Surrogate-model predictions for real and hypothetical materials:

When S on Cl's site in RbCdCl3 (space group Pnma) is calculated with ML-r2SCAN+rVV10 with HSE06 band edges (remark: further charges may be stable), the transition level above valence band (0/-1) is 1.97 eV. We ran ML-r2SCAN with HSE06 band edges on Al incorporated on the Hf sublattice (AlHf) in cubic HfOS (space group P213, No. 198) (remark: further charges may be stable) and found that its transition level above valence band (0/-1) is 0.64 eV. When a N vacancy defect (VN) in orthorhombic LiGe2N3 (space group Cmc21, No. 36) is calculated with ML-r2SCAN with HSE06 band edges (remark: further charges may be stable), the transition level above valence band (0/-1) is 3.18 eV. We ran ML-HSE on Nb incorporated on the Zr sublattice (NbZr) in triclinic Hf3ZrO8 (space group P-1, No. 2) (remark: further charges may be stable) and found that its transition level above valence band (0/-1) is 4.29 eV. When Si incorporated on the vanadium sublattice (Si_V) in trigonal BaAg2MgV2O8 (space group P-3, No. 147) is calculated with ML-r2SCAN with HSE06 band edges (remark: further charges may be stable), the transition level above valence band (0/-1) is 1.11 eV. We ran ML-r2SCAN with HSE06 band edges on Al incorporated on the Si sublattice (AlSi) in tetragonal Ag2HgSiS4 (space group I-42m, No. 121) (remark: further charges may be stable) and found that its transition level above valence band (0/-1) is 0.12 eV. When H in an interstitial position (H_i) in hexagonal tungsten bronze-type AlF3 is calculated with ML-HSE (remark: further charges may be stable), the transition level above valence band (0/-1) is 7.59 eV. We ran ML-r2SCAN+rVV10 with HSE06 band edges on antisite P on the Se sublattice (PSe) in triclinic KY3P2Se2 (space group P-1, No. 2) (remark: further charges may be stable) and found that its transition level above valence band (0/-1) is 0.15 eV.